Estimates, from a fitted model

The material of interest, Ru<sub>0.95</sub>Rh<sub>0.05</sub>P, has an ML-estimated volume per atom of 13.82 Å³/atom.

The material of interest, Rb3P, has an ML-estimated volume per atom of 40.4 Å³/atom.

The material of interest, Li<sub>0.97</sub>Na<sub>0.03</sub>Pd, has an ML-estimated volume per atom of 13.82 Å³/atom.

The material of interest, Bi<sub>2</sub>EuSr<sub>2</sub>ClO<sub>6</sub>, has an ML-estimated volume per atom of 18.84 Å³/atom.

The material of interest, NaY<sub>3</sub>O<sub>6</sub>, has an ML-estimated volume per atom of 14.41 Å³/atom.

The material of interest, C<sub>8</sub>H<sub>5</sub>O<sub>2</sub> (P-1), has an ML-estimated volume per atom of 10.06 Å³/atom.

The material of interest, Ga<sub>2</sub>CoAsRu<sub>4</sub>, has an ML-estimated volume per atom of 13.81 Å³/atom.